Machine-learning estimates, not calculations

PrHg(110) (Pm-3m)/CuAlS₂(103) (I-42d) interface by ML-estimated r2SCAN+rVV10 (remark: this method failed a lab check: work of separation) => work of separation 1.6 J/m²
Mg(0001) (P6₃/mmc)/La₂SiO₅(010) (P2₁/c) interface by ML-estimated r2SCAN+rVV10 (remark: this method failed a lab check: work of separation) => work of separation 0.8 J/m²
P63/mmc LiO(10-12) on Fm-3m HfO2(111) by ML-estimated r2SCAN+rVV10 => work of separation 1.7 J/m²
Ta₂Ni(110) (I4/mcm)/K₃P(0001) (P6₃/mmc) interface by ML-estimated r2SCAN+rVV10 (remark: this method failed a lab check: work of separation) => work of separation 1 J/m²
NbSb₂(10-1) (C2/m)/TiRu(111) (Pm-3m) interface by ML-estimated r2SCAN+rVV10 => work of separation 3.3 J/m²
Cr₅B₃(001) (I4/mcm)/Pd(100) (Fm-3m) interface by ML-estimated r2SCAN+rVV10 => work of separation 5.5 J/m²
Pm-3m Cu3Au(100) on Cmcm BaPd(111) by ML-estimated r2SCAN+rVV10 => work of separation 2.1 J/m²
Fm-3m Ca(100) on Pm-3m SrMnO3(100) by ML-estimated r2SCAN+rVV10 (remark: this method failed a lab check: work of separation) => work of separation 3.9 J/m²
HgCdO₂(11-1) (C2/m)/C(110) (Fd-3m) interface by ML-estimated r2SCAN+rVV10 => work of separation 1.8 J/m²
Al(111) in contact with CaTiO₃(001) by ML-estimated r2SCAN+rVV10 (remark: this method failed a lab check: a work of adhesion's change between two substrates) => work of separation 1.1 J/m²
BaNb₇O₉(001) (P4/mmm)/Co(10-10) (P6₃/mmc) interface by ML-estimated r2SCAN+rVV10 => work of separation 2.1 J/m²
Dy(0001) (P6₃/mmc)/YMg(111) (Pm-3m) interface by ML-estimated r2SCAN+rVV10 => work of separation 2 J/m²
Na(110) (Im-3m)/Cu₂GeS₃(010) (Cc) interface by ML-estimated r2SCAN+rVV10 (remark: this method failed a lab check: work of separation) => work of separation 1.4 J/m²
TiB₂(0001) (P6/mmm)/BaSrTi₂O₆(100) (I4mm) [perovskite (110)] interface by ML-estimated r2SCAN+rVV10 (remark: this method failed a lab check: work of separation) => work of separation 2.9 J/m²
Sc₂Te₃(001) (Fddd)/Cu₂S(101) (P4₃2₁2) interface by ML-estimated r2SCAN+rVV10 => work of separation 0.6 J/m²
I4/mcm Ba3SiO5(001) on Fm-3m Rb2TeCl6(100) by ML-estimated r2SCAN+rVV10 => work of separation 0.4 J/m²
Cu(110) (Fm-3m)/MgB₂(10-10) (P6/mmm) interface by ML-estimated r2SCAN+rVV10 => work of separation 4 J/m²
Al₂O₃(0001) (R-3c)/RbLuS₂(0001) (R-3m) interface by ML-estimated r2SCAN+rVV10 => work of separation 0.5 J/m²
Fd-3m MgCu2(100) on Fm-3m CaS(100) by ML-estimated r2SCAN+rVV10 (remark: this method failed a lab check: work of separation) => work of separation 0.8 J/m²
Cr(111) (Im-3m)/Pd₃Sn(111) (Pm-3m) interface by ML-estimated r2SCAN+rVV10 => work of separation 3.1 J/m²
BaMg₂Sb₂(0001) (P-3m1)/PbBi₂S₄(001) (Pnma) interface by ML-estimated r2SCAN+rVV10 => work of separation 0.6 J/m²
Mn₂Au(001) (I4/mmm)/Mo₃Al₂C(110) (P4₁32) interface by ML-estimated r2SCAN+rVV10 => work of separation 3.9 J/m²
PrHg(100) (Pm-3m)/GeTe(100) (Fm-3m) interface by ML-estimated r2SCAN+rVV10 (remark: this method failed a lab check: work of separation) => work of separation 2.3 J/m²
TiC(100) (Fm-3m)/MoB₂(01-12) (R-3m) interface by ML-estimated r2SCAN+rVV10 => work of separation 3 J/m²
W(100) (Im-3m)/Ni₂B(101) (I4/mcm) interface by ML-estimated r2SCAN+rVV10 => work of separation 5.7 J/m²
Nb₃Si₂(100) (P4/mbm)/Ag(111) (Fm-3m) interface by ML-estimated r2SCAN+rVV10 => work of separation 2.5 J/m²
BiO₂(111) (C2/c)/CuI(110) (F-43m) interface by ML-estimated r2SCAN+rVV10 => work of separation 0.7 J/m²
Zn(0001) (P6₃/mmc)/Ge(111) (Fd-3m) interface by ML-estimated r2SCAN+rVV10 (remark: this method failed a lab check: work of separation) => work of separation 1.4 J/m²
Ag₂O₃(010) (Fdd2)/GeSe(001) (Pnma) interface by ML-estimated r2SCAN+rVV10 => work of separation 2.9 J/m²
InGaO₃(10-10) (P6₃/mmc)/CdS(10-10) (P6₃mc) interface by ML-estimated r2SCAN+rVV10 => work of separation 0.7 J/m²
InGaN₂(100) (Pmc2₁) [wurtzite (11-20)]/AlNbO₄(001) (C2/m) interface by ML-estimated r2SCAN+rVV10 => work of separation 1 J/m²
Zr₃O(10-11) (R-3c)/RuAl(100) (Pm-3m) interface by ML-estimated r2SCAN+rVV10 => work of separation 5.5 J/m²